# Output of a DFT surrogate

ML-HSE06 + SOC run on In0.8125Al0.1875As/CdSe on GaSb(110) (remark: this method failed a lab check) finished: valence band offset ΔE_v (positive if lower in CdSe) = 0.79 eV
ML-HSE06 + SOC run on GaAs1−xSbx (x = 0.9375)–Si1−xGex (x = 0.875) heterointerface on a (001) Ge substrate (remark: this method failed a lab check) finished: valence band offset ΔE_v (positive if lower in Si0.125Ge0.875) = 0.55 eV
ML-HSE06 + SOC run on Si1−xGex (x = 0.71875)–Ge heterointerface on a (001) GaAs substrate (remark: this method failed a lab check) finished: valence band offset ΔE_v (positive if lower in Ge) = -0.22 eV
ML-HSE06 + SOC run on In0.1875Al0.5625Ga0.25As/In0.4375Al0.5625As0.5Sb0.5 on GaSb(001) (remark: this method failed a lab check) finished: valence band offset ΔE_v (positive if lower in In0.4375Al0.5625As0.5Sb0.5) = -0.11 eV
ML-HSE06 + SOC run on In0.5625Al0.3125Ga0.125As–InxAl1−xAs (x = 0.1875) heterointerface on a (001) InP substrate (remark: this method failed a lab check) finished: valence band offset ΔE_v (positive if lower in In0.1875Al0.8125As) = 0.18 eV
ML-HSE06 + SOC run on InAs1−xSbx (x = 0.5)–InxAl1−xAs (x = 0.625) heterointerface on a (001) In0.875Al0.125As substrate (remark: this method failed a lab check) finished: valence band offset ΔE_v (positive if lower in In0.625Al0.375As) = 0.69 eV
ML-HSE06 + SOC run on In0.25Al0.375Ga0.375As/In0.875Ga0.125As on InP(001) (remark: this method failed a lab check) finished: valence band offset ΔE_v (positive if lower in In0.875Ga0.125As) = -0.22 eV
ML-HSE06 + SOC run on GaAs0.0625P0.8125Sb0.125–GaAs1−xPx (x = 0.8125) heterointerface on a (110) GaP substrate (remark: this method failed a lab check) finished: valence band offset ΔE_v (positive if lower in GaAs0.1875P0.8125) = 0.37 eV
ML-HSE06 + SOC run on Si1−xGex (x = 0.875)–AlxGa1−xAs (x = 0.75) heterointerface on a (001) AlP0.5Sb0.5 substrate (remark: this method failed a lab check) finished: valence band offset ΔE_v (positive if lower in Al0.75Ga0.25As) = 0.95 eV
ML-HSE06 + SOC run on AlxGa1−xAs (x = 0.375)–InxAl1−xP (x = 0.375) heterointerface on a (110) InAs substrate (remark: this method failed a lab check) finished: valence band offset ΔE_v (positive if lower in In0.375Al0.625P) = 0.45 eV
ML-HSE06 + SOC run on InxGa1−xP (x = 0.125)–In0.625Al0.0625Ga0.3125As heterointerface on a (110) Ge substrate (remark: this method failed a lab check) finished: valence band offset ΔE_v (positive if lower in In0.625Al0.0625Ga0.3125As) = -0.62 eV
ML-HSE06 + SOC run on InxGa1−xAs (x = 0.6875)–InSb heterointerface on a (001) Al0.3125Ga0.6875Sb substrate (remark: this method failed a lab check) finished: valence band offset ΔE_v (positive if lower in InSb) = -0.75 eV
ML-HSE06 + SOC run on MgSe–Hg0.25Zn0.4375Cd0.3125S heterointerface on a (001) InP substrate (remark: this method failed a lab check) finished: valence band offset ΔE_v (positive if lower in Hg0.25Zn0.4375Cd0.3125S) = -0.58 eV
ML-HSE06 + SOC run on In0.0625Al0.5Ga0.4375As/In0.25Ga0.75As on InP(110) (remark: this method failed a lab check) finished: valence band offset ΔE_v (positive if lower in In0.25Ga0.75As) = -0.21 eV
ML-HSE06 + SOC run on CdS1−xSex (x = 0.8125)–MgSe1−xTex (x = 0.875) heterointerface on a (110) GaSb substrate (remark: this method failed a lab check) finished: valence band offset ΔE_v (positive if lower in MgSe0.125Te0.875) = -0.33 eV
ML-HSE06 + SOC run on In0.3125Ga0.6875As0.8125Sb0.1875–Hg0.4375Cd0.25Mg0.3125S0.875Se0.125 heterointerface on a (001) InP substrate (remark: this method failed a lab check) finished: valence band offset ΔE_v (positive if lower in Hg0.4375Cd0.25Mg0.3125S0.875Se0.125) = 1.31 eV
ML-HSE06 + SOC run on Si0.75Ge0.25/Si0.78125Ge0.1875Sn0.03125 on Si0.5Ge0.5(001) (remark: this method failed a lab check) finished: valence band offset ΔE_v (positive if lower in Si0.78125Ge0.1875Sn0.03125) = 0.00 eV
ML-HSE06 + SOC run on ZnxMg1−xS (x = 0.625)–GaAs1−xPx (x = 0.4375) heterointerface on a (001) AlP0.75Sb0.25 substrate (remark: this method failed a lab check) finished: valence band offset ΔE_v (positive if lower in GaAs0.5625P0.4375) = -1.66 eV
ML-HSE06 + SOC run on InAs1−xPx (x = 0.5)–InxGa1−xAs (x = 0.6875) heterointerface on a (110) Zn0.575Cd0.425Se substrate (remark: this method failed a lab check) finished: valence band offset ΔE_v (positive if lower in In0.6875Ga0.3125As) = -0.19 eV
ML-HSE06 + SOC run on In0.125Ga0.875As0.0625Sb0.9375–In0.9375Al0.0625As0.6875Sb0.3125 heterointerface on a (001) In0.25Al0.75As0.25Sb0.75 substrate (remark: this method failed a lab check) finished: valence band offset ΔE_v (positive if lower in In0.9375Al0.0625As0.6875Sb0.3125) = 0.29 eV
ML-HSE06 + SOC run on GaAs–ZnS1−xSex (x = 0.8125) heterointerface on a (001) Si0.75Ge0.25 substrate (remark: this method failed a lab check) finished: valence band offset ΔE_v (positive if lower in ZnS0.1875Se0.8125) = 1.03 eV
ML-HSE06 + SOC run on Al0.25Ga0.75N/In0.3125Al0.6875N on GaN(10−10) (remark: this method failed a lab check) finished: valence band offset ΔE_v (positive if lower in In0.3125Al0.6875N) = -0.08 eV
ML-HSE06 + SOC run on In0.75Ga0.25As0.8125Sb0.1875–AlxGa1−xSb (x = 0.75) heterointerface on a (001) GaSb substrate (remark: this method failed a lab check) finished: valence band offset ΔE_v (positive if lower in Al0.75Ga0.25Sb) = -0.09 eV
ML-HSE06 + SOC run on GaAs0.6875Sb0.3125/Cd0.9375Mg0.0625S0.3125Se0.5625Te0.125 on CdS0.125Se0.875(001) (remark: this method failed a lab check) finished: valence band offset ΔE_v (positive if lower in Cd0.9375Mg0.0625S0.3125Se0.5625Te0.125) = 1.16 eV